Properties predicted by machine learning for real and hypothetical materials.

Within ML-r²SCAN, CuZn15 (P-6m2, no. 187) is found to have a plasma energy ħω_p of 7.50 eV.
Within ML-r²SCAN, AgTeSe2 (I4mm) is found to have a plasma energy ħω_p of 5.39 eV.
Within ML-r²SCAN, Ba6Cu2Ru3N6O7 (R-3) is found to have a plasma energy ħω_p of 1.10 eV.
Within ML-r2SCAN+rVV10, Mn5Si3Ge2P5 (P63mc, no. 186) is found to have a plasma energy ħω_p of 1.43 eV.
Sr2Co3RuGa4 (P-4m2) was studied in ML-r²SCAN, where its plasma energy ħω_p equals 2.06 eV.
Within ML-r2SCAN+rVV10, from the Fermi surface, Be2SnGe3As4 (R-3m, no. 166) is found to have a mean free-carrier plasma frequency ωpl of 2.07 eV.
PdNi3 (I4/mmm, no. 139) was studied in ML-r²SCAN, where its plasma energy ħω_p equals 6.46 eV.
Within ML-r²SCAN, ordered CoIn0.5Ga0.5 (P4/mmm, no. 123) is found to have a plasma energy ħω_p of 3.51 eV.
Within ML-r²SCAN, TaVB4 (Immm, no. 71) is found to have a plasma energy ħω_p of 6.50 eV.
Within ML-r²SCAN, ZrU8Cu8Ge7F8 (P-4) is found to have a plasma energy ħω_p of 1.08 eV.
CaSc3Si8 (P3m1, no. 156) was studied in ML-r²SCAN, where its plasma energy ħω_p equals 3.22 eV.
NdYbSe3 (Cmcm, no. 63) was studied in ML-r2SCAN+rVV10, where its plasma energy ħω_p equals 0.49 eV.
Within ML-r²SCAN, TiFeZn4 (F-43m, no. 216) is found to have a plasma energy ħω_p of 1.94 eV.
AtPd2 (I41/amd) was studied in ML-r²SCAN, where its plasma energy ħω_p equals 3.86 eV.
Within ML-r²SCAN, Ba2PdGa3 (Fmmm) is found to have a plasma energy ħω_p of 3.27 eV.
Mg3Ti3TlZnRh (P4/mmm) was studied in ML-r²SCAN, where its plasma energy ħω_p equals 2.58 eV.